# Output of a DFT surrogate for materials that may not exist (not first-principles results)

- (111)-oriented K₂MoO₄ surface (Pnma, No. 62): ML-r2SCAN+rVV10 ionization energy 5.89 eV
- (011)-oriented KGdCuO₃ surface (P-1, No. 2): ML-r2SCAN ionization energy 3.29 eV